ML estimates for known or invented materials.

Calculations on Ca12Sr5GeU6O36 in P-1 with ML-HSE06 yield an enthalpy of formation of -3.1 eV per atom.
With ML-r²SCAN+rVV10, we obtain for Ba4Te3Se in Pmmm a conduction-band effective mass of 0.4 mₑ.
Calculations on the Bi24Ta2S41(101) surface in P222 with ML-r2SCAN yield an IP of 5.5 eV.
Calculations on K2TlCl5 in Pnma with ML-r²SCAN+rVV10 yield a conduction-band effective mass of 0.8 mₑ.
Calculations on I4/mcm Ta5Si3(110) on Cmce BaB2Se6(001) with ML-r²SCAN+rVV10 with HSE06 band edges (remark: this method failed a lab check) yield an n-type barrier height of 1.3 eV.
With ML-r²SCAN+rVV10 with HSE06 band edges, we obtain for the MnPd(001) [P4/mmm]/SiGe(110) [F-43m] interface (remark: this method failed a lab check) an n-type barrier height of 0.8 eV.
Calculations on Sb3C5N9 in Ccce with ML-r2SCAN yield a direction-averaged coefficient of linear thermal expansion (CLTE) at 300 K of 18 ppm/°C.
With ML-r2SCAN, we obtain for Er2FeGe2 in C2/m a plasma energy of 1.3 eV.
With ML-r²SCAN+rVV10, we obtain for the Cd(0001)–CoSi(001) (FeSi type) interface (remark: this method failed a lab check) an interfacial work of separation of 1.7 J m⁻².
With ML-r²SCAN+rVV10, we obtain for monolayer Bi2Te3 on HfN(100) a work of separation without relaxation of 1.4 J m⁻².
With ML-r²SCAN+rVV10 with HSE06 band edges, we obtain for a missing Cs atom in Cs2GeS4 in P2_1/c (in the growth that favours it most) (remark: further charges may be stable) a formation energy ΔEf with the Fermi level at the center of the bandgap of 0.3 eV.
With ML-GW (G0W0 from r²SCAN), we obtain for ZnSiAs2 in I-42d an estimated Eg of 1.9 eV.
With ML-r²SCAN+rVV10, we obtain for amorphous Te27.9Al6.5O65.6 (remark: a learned potential made the glass) a modulus of elasticity of 49 GPa.
Calculations on LaBi(100) [Fm-3m] on a LaBO3(011) [Pnma] substrate with ML-r²SCAN+rVV10 (remark: this method failed a lab check) yield an interfacial work of separation of 0.7 J m⁻².
With ML-r2SCAN, we obtain for BaNbSnGeN5 in P-3m1 a mh of 1.2 mₑ.
Calculations on Y2Zn7Al in P-4m2 with ML-r2SCAN yield a G of 40 GPa.